Surrogate-model predictions

Compound, Space group, System, Method, Remark, Result
diamond cubic Si, Fd-3m, interstitial C next to interstitial Na, surrogate HSE, shallow levels aren't counted, (0/+) level relative to the valence band maximum 0.59 eV
α-quartz GeO2, P3121, I on O's site next to Nb on Ge's site, ML-HSE, -, binding energy of the complex (energy released on pairing) for (I_{O}-Nb_{Ge})^+ formed from I_{O}^+ + Nb_{Ge}^0 0.68 eV
wurtzite aluminum nitride, -, lanthanum–germanium complex (La_{Al}–Ge_{Al}), estimated HSE, -, binding energy of the complex (energy released on pairing) for (Ge_{Al}-La_{Al})^2+ formed from Ge_{Al}^+ + La_{Al}^+ -0.23 eV
tetragonal tin monoxide, -, "migration of the hydrogen interstitial, charge state -1", estimated HSE, -, migration barrier 0.5 eV
4H-SiC, P63mc, interstitial F next to interstitial K, ML-predicted HSE, -, binding energy of the complex (energy released on pairing) for (F_{i}-K_{i})^2+ formed from F_{i}^+ + K_{i}^+ 0.12 eV
BAs, F-43m, "Mn migration by the vacancy mechanism, zinc-blende, on B's site, paired with a vacancy of B, charge -1", ML-estimated r²SCAN, -, migration barrier 3.54 eV
2H-tungsten diselenide, "P63/mmc, No. 194", niobium–iodine complex (Nb_{W}–I_{Se}), ML-predicted HSE, -, binding energy of the complex (energy released on pairing) for neutral defects 1.99 eV
rutile titanium dioxide, -, tungsten–fluorine complex (W_{Ti}–F_{O}), ML-predicted HSE, -, binding energy of the complex (energy released on pairing) for (F_{O}-W_{Ti})^0 formed from F_{O}^0 + W_{Ti}^0 0.01 eV
ceria (CeO2), -, carbon–scandium complex (C_{i}–Sc_{Ce}), ML-HSE, shallow levels aren't counted, (+/3+) level relative to the valence band maximum 2.48 eV
diamond-cubic germanium, -, titanium–silicon complex (Ti_{Ge}–Si_{Ge}), ML-HSE, -, binding energy of the complex (energy released on pairing) for (Si_{Ge}-Ti_{Ge})^0 formed from Si_{Ge}^0 + Ti_{Ge}^0 -0.01 eV
hexagonal La2O3, P-3m1, Li on La's site next to interstitial H, ML-predicted HSE, shallow levels aren't counted, (-/+) level relative to the valence band maximum 1.18 eV
low quartz (silica), -, oxygen–fluorine complex (O_{i}–F_{i}), ML-estimated HSE, shallow levels aren't counted, (-/0) level's depth below the conduction band minimum 4.74 eV
ordered ferroelectric HZO, -, "migration of the arsenic interstitial, charge state +3", estimated r²SCAN, -, migration barrier 1.98 eV
B4 zinc oxide, -, tin–gallium complex (Sn_{Zn}–Ga_{Zn}), ML-predicted HSE, shallow levels aren't counted, (+/2+) level's depth below the conduction band minimum 0.44 eV
zinc-blende SiGe, "F-43m, No. 216", "nickel–beryllium complex (Ni_{i}–Be_{Si}), an ordered alloy", ML-predicted HSE, shallow levels aren't counted, (2-/-) level relative to the valence band maximum 0.79 eV
hafnium oxide, "Pca21, No. 29", copper–scandium complex (Cu_{i}–Sc_{Hf}), estimated HSE, shallow levels aren't counted, (0/+) level relative to the valence band maximum 2.57 eV